Estimates for ideal, clean interfaces

{"compound": "hexagonal CuI(10-10)/cubic Cs2ZrCl6(111) interface", "method": "surrogate r²SCAN+rVV10", "work of separation [J/m²]": 0.17}
{"compound": "Pnma NiGe(001) on Cmcm YSi(001)", "method": "surrogate r²SCAN+rVV10", "work of separation [J/m²]": 2.23}
{"compound": "cubic Mo3Al2C(110)/cubic CoAl(110) interface", "method": "surrogate r²SCAN+rVV10", "work of separation [J/m²]": 3.8}
{"compound": "Pm-3m HfRu(110) on Fm-3m SrTe(100)", "method": "surrogate r²SCAN+rVV10", "remark": "this method failed a lab check: work of separation", "work of separation [J/m²]": 1.27}